Learned estimates of DFT results (not calculations).

Task: estimate the ML-r2SCAN+rVV10 result for rubidium potassium cadmium chloride (Rb3K3CdCl8) (R-3m).
Answer: predicted bandgap energy 4.7 eV

Q: What does ML-DFT-r2SCAN give for Ta5Ir6Pt9Rh5 (P-1)?
A: The predicted bandgap energy is 0.0 eV.

Q: What does ML-DFT-r2SCAN give for chromium niobium arsenide (Cr3NbAs4) (P2/m)?
A: The predicted bandgap energy is 0.0 eV.

Q: What does ML-r2SCAN+rVV10 give for YZrGe2 (C2/m)?
A: The predicted bandgap energy is 0.0 eV.

Task: estimate the ML-DFT-PBEsol result for As3Se2 (C2/m).
Answer: predicted bandgap energy 0.0 eV

Task: estimate the ML-DFT-r2SCAN result for CFe2GeTi (Cmcm).
Answer: predicted bandgap energy 0.0 eV

Q: What does ML-DFT-r2SCAN give for intermetallic SrScIr (P4/nmm)?
A: The predicted bandgap energy is 0.0 eV.

Task: estimate the ML-DFT-r2SCAN result for BLaO3 (R-3c).
Answer: predicted bandgap energy 5.2 eV